| formula | theory | free energy of grain boundary segregation [eV] |
|---|---|---|
| titanium in nickel at 450 K | ML-r2SCAN | -0.4 |
| yttrium in tungsten at 600 K | ML-r2SCAN | -1.9 |
| indium in iridium at 500 K | ML-r2SCAN | -0.8 |
| Sr in Ag at 850 K | ML-r2SCAN | -0.8 |
| zirconium in silver at 400 K | ML-r2SCAN | -0.2 |
| Zn in Au at 600 K | ML-r2SCAN | -0.2 |
| thallium in copper at 400 K | ML-r2SCAN | -0.8 |
| technetium in cobalt at 850 K | ML-r2SCAN | -0.2 |